| formula | symmetry | theory | remark | estimated rate of change of the minimum vertical gap with the natural logarithm of volume [eV] |
|---|---|---|---|---|
| Ag4SnTePdS2 | P1 | ML-r2SCAN | - | 0.85 |
| LaHSe | P-6m2, No. 187 | ML-r2SCAN | - | 0.15 |
| BaZn2CrN4 | Pmn2_1, No. 31 | ML-r2SCAN | - | -1.03 |
| BeIn3Ga5Mo6O28 | Cc, No. 9 | ML-r2SCAN+U | - | 2.37 |
| K2LiInCl6 | Fm-3m, No. 225 | ML-r2SCAN+rVV10 | - | -1.31 |
| YAlI2Br4 | P-1, No. 2 | ML-r2SCAN+rVV10 | - | 1.35 |
| CuMnF6 | R-3, No. 148 | ML-r2SCAN+U | - | -0.06 |
| HfCl2 | P2_1/m, No. 11 | ML-r2SCAN+rVV10 | - | -0.18 |
| CaInTaO5 | C2/c, No. 15 | ML-r2SCAN | - | -4.12 |
| Na2Ga2SeS3 | C2, No. 5 | ML-r2SCAN | - | -3.17 |
| Cs2K3La5Sn5S20 | P1, No. 1 | ML-r2SCAN+rVV10 | - | 0.21 |
| K3Mo(O2)4 | I-42m, No. 121 | ML-r2SCAN | - | -0.38 |
| Sr2LaTaO6 | C2/m, No. 12 | ML-r2SCAN | - | -1.99 |
| YP2Se6 | P2/c, No. 13 | ML-r2SCAN | - | 0.92 |
| CH4NaO7P2Tb | P2_1/c, No. 14 | ML-r2SCAN+rVV10 | 4f levels left out | -4.67 |
| Mn3SiO4F2 | Pnma, No. 62 | ML-r2SCAN+U | - | -0.22 |
| Sc4In3AgS11 | F-43m, No. 216 | ML-r2SCAN | - | -0.08 |
| (ClO2)LiF4 | Cc, No. 9 | ML-r2SCAN+rVV10 | - | -0.57 |
| GaSF3 | P41 | ML-r2SCAN+U | - | -0.21 |
| Al2InAs3 | Cmc2_1, No. 36 | ML-r2SCAN | - | -6.53 |
| Cu2Al2TeS3 | C2, No. 5 | ML-r2SCAN | - | -2.29 |
| PbF4 | I41/a | ML-r2SCAN+U | - | -0.70 |
| Nd2Sc3W2BrO13 | P2_1/c, No. 14 | ML-r2SCAN | 4f levels left out | -1.17 |
| Ba2Ag2TeSeF2 | P4mm, No. 99 | ML-r2SCAN | - | -2.93 |